Surrogate-model predictions

We ran ML-HSE06 on the (Cd_Al + O_i) complex in α-alumina and found that its binding energy E_b for n-type limit, E_F = E_c (positive = bound) is -0.39 eV.
We ran surrogate HSE06 on interstitial Be next to interstitial O in beta-Ga2O3 [C2/m] and found that its binding energy E_b for neutral defects (positive = bound) is 4.4 eV.
When the (H_i + Li_i) complex in Si (silicon) is calculated with surrogate HSE06, the binding energy E_b for E_F = E_v + E_g/2 (positive = bound) is 0.64 eV.
We ran ML-HSE06 on the (Ta_Ga + C_i) complex in GaN (gallium nitride) and found that its binding energy E_b for Ta_Ga•• + C_i• ⇌ (Ta_Ga-C_i)••• (positive = bound) is -0.78 eV.